{"formula": "amorphous 51.1SiO2·35.2ZnO·13.6In2O3", "xc": "ML-r2SCAN+rVV10", "remark": "a learned potential made the glass", "density [g/cm3]": 4.3}
{"formula": "monolayer PdS2/Fe(110) interface", "xc": "ML-r2SCAN+rVV10 with HSE06 band edges", "remark": "this method failed a lab check", "φBn [eV]": 0.9}
{"formula": "Na5Sc6(P2N7)4", "sg": "P-31m", "xc": "ML-r2SCAN+U", "bulk modulus B0 [GPa]": 99}
{"formula": "ThCsSe2F", "sg": "No. 11", "case": "Cs_i migration, ion charge: 1, path: the easiest", "xc": "ML-HSE06 on a learned potential's paths", "barrier height for migration [eV]": 0.2}
{"formula": "Tl2Sr3P4", "sg": "No. 15", "xc": "ML-r²SCAN", "effective mass of a hole (m*h) [m₀]": 0.4}
{"formula": "VSn/amorphous HfO2 gate stack", "xc": "ML-r²SCAN", "remark": "a learned potential made the glass", "work of separation W_sep without relaxation [J/m2]": 0.8}
{"formula": "amorphous SiO2/HfO2 with a mixed-oxide dipole layer (75% Pb, 25% Mg)", "xc": "ML-r²SCAN", "remark": "a learned potential made the glass; this method failed a lab check; the HfO2 is largely crystalline", "threshold-voltage change (ΔVTH) [V]": -0.82}
{"formula": "LiAl2ZnAgF10", "sg": "C2/c", "case": "(110) surface", "xc": "ML-r²SCAN", "ionization potential (IP) [eV]": 7.0}
{"formula": "NiZnP2O7", "sg": "No. 5", "xc": "ML-PBEsol+U", "electronic dielectric constant": 3.4}
{"formula": "MnCa2SbO6", "sg": "No. 2", "xc": "ML-r2SCAN+U", "modulus of rigidity (G) [GPa]": 78}
{"formula": "BaPtP", "sg": "F222", "xc": "ML-r²SCAN", "bulk modulus B0 [GPa]": 84}
{"formula": "Ag5La6", "sg": "No. 71", "xc": "ML-r²SCAN", "predicted band gap [eV]": 0.0}
{"formula": "ZnMg3O4", "sg": "No. 123", "case": "Al on the Mg site (Al_Mg)", "xc": "ML-DD-RSH-CAM", "remark": "further charges may be stable", "(+/0) defect level above the top of the valence band [eV]": 6.4}
{"formula": "BiScxLu1−xO3 (x = 0.5)/LaxBi1−xAlO3 (x = 0.5) heterostructure (substrate: Ba0.5Pb0.5TiO3(001))", "xc": "an ML model of a dielectric-dependent hybrid + SOC", "remark": "this method failed a lab check", "conduction band offset (La0.5Bi0.5AlO3 relative to BiSc0.5Lu0.5O3) [eV]": -0.2}
{"formula": "HfCuSi4MoPt6", "sg": "No. 38", "xc": "ML-r²SCAN", "predicted band gap [eV]": 0.0}
{"formula": "ZrNd2CaN4", "sg": "No. 42", "case": "neutral N vacancy defect (Vac_N), N-rich", "xc": "ML-r²SCAN", "defect formation enthalpy ΔHf [eV]": 2.9}